According to ML-r2SCAN, triclinic CsTlZr$_2$F$_{11}$ (space group P$\bar{1}$) (remark: without LO-TO splitting) has a highest zone-center phonon of 602 cm-1.